Neural-network predictions for possibly hypothetical materials (not simulated directly).

Task: estimate the ML-HSE06 + spin-orbit coupling result for the interface of Ga0.8125In0.1875As with InAs (substrate: GaAs(001)).
Answer: estimated Eg(In0.1875Ga0.8125As) 1.02 eV

Q: What does ML-HSE06 + spin-orbit coupling give for Al0.1875Ga0.8125As/Cd0.125Mg0.875S0.875Te0.125 on In0.375Ga0.625P(001)?
A: The estimated Eg(Al0.1875Ga0.8125As) is 1.59 eV.

Q: What does ML-HSE06 + spin-orbit coupling give for the interface of GaSb0.75As0.25 with InAs (substrate: In0.9375Ga0.0625As(110))?
A: The estimated Eg(GaAs0.25Sb0.75) is 0.406 eV.

Task: estimate the ML-HSE06 + spin-orbit coupling result for the interface of GaSb0.8125As0.1875 with Hg0.5Mg0.5S0.5625Se0.4375 (substrate: InP(001)).
Answer: estimated Eg(GaAs0.1875Sb0.8125) 0.65 eV

Task: estimate the ML-HSE06 + spin-orbit coupling result for InAs0.75P0.25/In0.1875Al0.3125Ga0.5As on In0.125Al0.875Sb(110).
Answer: estimated Eg(InAs0.75P0.25) 0.265 eV

Q: What does ML-HSE06 + spin-orbit coupling give for the interface of Al0.875In0.125As with Ge0.5Si0.5 (substrate: GaAs(110))?
A: The estimated Eg(In0.125Al0.875As) is 1.79 eV.

Task: estimate the ML-HSE06 + spin-orbit coupling result for the interface of Ga0.6875Al0.3125As with AlAs (substrate: CdS(001)).
Answer: estimated Eg(Al0.3125Ga0.6875As) 1.18 eV

Q: What does ML-HSE06 + spin-orbit coupling give for the interface of MgS0.4375Se0.3125Te0.25 with Cd0.75Zn0.25Se (substrate: InAs(001))?
A: The estimated Eg(MgS0.4375Se0.3125Te0.25) is 2.93 eV.